Machine-learning estimates, not calculations

| crystal | method | remark | separation work [J/m2] |
|---|---|---|---|
| Pm-3m NbO(100)/Pa-3 PdSb2(100) | ML-predicted r²SCAN+rVV10 | - | 2.12 |
| R-3m PtTe(0001)/P6_3/mmc Ti(10-11) | ML-predicted r²SCAN+rVV10 | - | 2.45 |
| Cmcm ScGe(010)/Pnnm PtGe2(010) | ML-predicted r²SCAN+rVV10 | - | 1.88 |
| Pm-3m PdCu3(110)/P4/mbm KAlF4(001) | ML-predicted r²SCAN+rVV10 | this method failed a lab check: work of separation | 0.32 |
| Fm-3m Cu(100)/Fm-3m TbN(100) | ML-predicted r²SCAN+rVV10 | this method failed a lab check: work of separation | 1.79 |
| I-4 Ni3P(100)/I-42m Cu2CdSnTe4(001) | ML-predicted r²SCAN+rVV10 | this method failed a lab check: work of separation | 1.64 |
| P6_3/mmc Zr(10-11)/Fddd Ag2SO4(001) | ML-predicted r²SCAN+rVV10 | this method failed a lab check: work of separation | 3.68 |
| Pm-3m LuMg(100)/P6_3/mmc Pt2B(0001) | ML-predicted r²SCAN+rVV10 | - | 4.37 |
| Fm-3m Ir(100)/C2/m Nb6C5(110) | ML-predicted r²SCAN+rVV10 | - | 4.63 |
| I4_1/amd LuVO4(110)/P4/mmm Ca3BN3(110) | ML-predicted r²SCAN+rVV10 | - | 0.91 |
| Fm-3m Rh2P(111)/F-43m AlP(110) | ML-predicted r²SCAN+rVV10 | this method failed a lab check: work of separation | 1.63 |
| Pm-3m Sc3InN(110)/Pnma NdRhO3(100) | ML-predicted r²SCAN+rVV10 | this method failed a lab check: work of separation | 4 |
| Cmcm ScGe(010)/P-6m2 WN(10-10) | ML-predicted r²SCAN+rVV10 | - | 2.25 |
| R-3m As(0001)/R-3c NaNO3(0001) | ML-predicted r²SCAN+rVV10 | this method failed a lab check: work of separation | 0.2 |
| P2_1/c Ca3WO6(10-1)/Pm-3m TlBr(110) | ML-predicted r²SCAN+rVV10 | - | 1.01 |
| C2/c Y2GeO5(20-1)/R-3m YOF(0001) | ML-predicted r²SCAN+rVV10 | - | 1.18 |
| Pnnm Zr2Se(100)/Fdd2 Y3Ge5(010) | ML-predicted r²SCAN+rVV10 | - | 1.6 |
| Fm-3m VH2(111)/P6_3/mmc Er(0001) | ML-predicted r²SCAN+rVV10 | - | 2.78 |
| P6_3/mmc Cd(0001)/P4/nmm WO3(001) | ML-predicted r²SCAN+rVV10 | this method failed a lab check: work of separation | 0.57 |
| C2/c Cu6Sn5(001)/R-3c Zr3O(10-11) | ML-predicted r²SCAN+rVV10 | - | 2.91 |
| Im-3m Na(110)/I4/mmm WSi2(110) | ML-predicted r²SCAN+rVV10 | - | 1.45 |
| I4_1/a BaWO4(001)/Pa-3 FeS2(100) | ML-predicted r²SCAN+rVV10 | - | 1.18 |
| Cmcm CrB(010)/Pnma SrH2(100) | ML-predicted r²SCAN+rVV10 | this method failed a lab check: work of separation | 1.89 |
| P-6m2 WC(10-10)/Imm2 SrSi6N8(010) | ML-predicted r²SCAN+rVV10 | this method failed a lab check: work of separation | 2.26 |